compound & space group & theory & remark & predicted band-gap energy [eV] \\
\hline
Cr$_{4}$Fe$_{3}$Sb$_{2}$O$_{16}$ & C2/m & ML-HSE06 hybrid DFT & - & 2.81 \\
Fe$_{2}$AuGe & I4/mmm & ML-HSE06 hybrid DFT & - & 0.00 \\
NaCaB5O9 & P21/c & ML-HSE06 hybrid DFT & - & 7.24 \\
Fr$_{2}$KGe$_{9}$ & P2$_{1}$/m & ML-HSE06 hybrid DFT & - & 0.06 \\
NaAgRe2O8 & I-4 & ML-DD-r2SCANH with spin-orbit coupling & - & 4.72 \\
SrPuAl$_{2}$Br$_{3}$Cl$_{9}$ & P2$_{1}$ & ML-HSE06 hybrid DFT & - & 2.11 \\
LiZrBrF$_{4}$ & R3 & ML-GW (G0W0@r2SCAN) & - & 7.19 \\
LiZnScF$_{6}$ & P$\bar{3}$1c & ML-HSE06 hybrid DFT & - & 8.49 \\
RbCuZnTe$_{2}$ & I$\bar{4}$m2 & ML-HSE06 hybrid DFT & - & 1.81 \\
(XeF$_{2}$)(P$_{2}$O$_{4}$) & P$\bar{1}$ & ML-HSE06 hybrid DFT & - & 5.43 \\
LiAlMo$_{4}$O$_{8}$ & F$\bar{4}$3m & ML-HSE06 hybrid DFT & - & 2.56 \\
FeZn(SO$_{3}$)$_{2}$ & P2 & ML-HSE06 hybrid DFT & - & 3.93 \\
Ba$_{2}$Au$_{2}$SbBi & P$\bar{6}$m2 & ML-HSE06 hybrid DFT & - & 0.00 \\
Sr$_{6}$RhS$_{2}$Br$_{3}$ & C2/m & ML-HSE06 hybrid DFT & - & 0.00 \\
Fr$_{4}$Cs$_{2}$I$_{3}$Cl$_{3}$ & Pc & ML-HSE06 hybrid DFT & - & 4.79 \\
Sc(NH$_{3}$)$_{2}$Cl$_{3}$ & P$\bar{1}$ & ML-HSE06 hybrid DFT & - & 5.48 \\
ErYAl$_{2}$O$_{6}$ & P$\bar{1}$ & ML-HSE06 hybrid DFT & 4f levels left out & 6.71 \\
AuInGaPSe$_{2}$ & Imm2 & ML-DD-r2SCANH with spin-orbit coupling & - & 0.67 \\
Ca$_{2}$PAu & R$\bar{3}$m & ML-HSE06 hybrid DFT & - & 1.01 \\
YAgSnSe$_{3}$ & Cmcm & ML-HSE06 hybrid DFT & - & 1.56 \\
B8Lu7RhO24 & P-1 & ML-HSE06 hybrid DFT & - & 4.04 \\
CsNpBS$_{4}$ & P2$_{1}$/m & ML-HSE06 hybrid DFT & - & 1.81 \\
Np$_{3}$Li$_{2}$CuSeS$_{2}$ & Pmma & ML-HSE06 hybrid DFT & - & 0.00 \\
YbRu$_{9}$N$_{20}$ & P1 & ML-HSE06 hybrid DFT & - & 0.00 \\
Ra$_{8}$Sr$_{23}$CaO$_{32}$ & P4/mmm & ML-PBE0 & - & 4.58 \\
Pa$_{3}$Ti$_{4}$Si$_{2}$As$_{3}$O$_{24}$ & Cc & ML-HSE06 hybrid DFT & - & 3.88 \\
Na2AlRe(CN)6 & Fm-3m & ML-DD-r2SCANH with spin-orbit coupling & - & 5.30 \\
Y$_{2}$ZnCu$_{5}$Ge$_{6}$B$_{2}$O$_{24}$ & P2/m & ML-DD-r2SCANH with spin-orbit coupling & - & 5.00 \\
Al$_{2}$SiSe & C2/m & ML-HSE06 hybrid DFT & - & 1.02 \\
BaCr2RuO6 & R3m & ML-HSE06 hybrid DFT & - & 1.89 \\
Ga2HfO5 & Cmcm & ML-G0W0 with spin-orbit coupling & - & 5.83 \\
Tl$_{2}$AgYCl$_{6}$ & P2$_{1}$/c & ML-GW (G0W0@r2SCAN) & - & 5.34 \\